Pt₃Sn(111) in contact with KBr(001) by ML-r2SCAN+rVV10 with HSE06 band edges => n-type Schottky barrier height 3.0 eV
Sb(0001) in contact with Zr-terminated SrZrO₃(101) by ML-r2SCAN+rVV10 with HSE06 band edges => n-type Schottky barrier height 2.8 eV
Sn(100) on ZrSiO4(101) (zircon structure) by ML-r2SCAN+rVV10 with HSE06 band edges => n-type Schottky barrier height 2.7 eV
RuAl(110) in contact with Si₂N₂O(010) by ML-r2SCAN+rVV10 with HSE06 band edges => n-type Schottky barrier height 4.1 eV
Cr(110) in contact with CaF₂(110) by ML-r2SCAN+rVV10 with HSE06 band edges => n-type Schottky barrier height 3.3 eV
Na(110) in contact with NaTaO₃(010) by ML-r2SCAN+rVV10 with HSE06 band edges => n-type Schottky barrier height -0.1 eV
Re(0001) on HfO2(001) (tetragonal zirconia structure) by ML-r2SCAN+rVV10 with HSE06 band edges => n-type Schottky barrier height 2.0 eV
TiAl(101) in contact with SrF₂(111) by ML-r2SCAN+rVV10 with HSE06 band edges => n-type Schottky barrier height 2.4 eV
Be(0001) in contact with WO₃(001) by ML-r2SCAN+rVV10 with HSE06 band edges => n-type Schottky barrier height 0.1 eV
Ag(111) on ScPO4(100) (zircon structure) by ML-r2SCAN+rVV10 with HSE06 band edges => n-type Schottky barrier height 2.0 eV
Co(0001) in contact with NaTaO₃(010) by ML-r2SCAN+rVV10 with HSE06 band edges => n-type Schottky barrier height 0.4 eV
Sb(0001) in contact with polar orthorhombic hafnia-structured ZrO₂(100) by ML-r2SCAN+rVV10 with HSE06 band edges => n-type Schottky barrier height 1.7 eV